Approximate values from a learned model (not calculations)

With ML-DFT-r2SCAN, we obtain for a (013)-oriented CaLa3Mg8Ga6Pd3 surface [No. 38] a vacuum work function of 3.49 eV.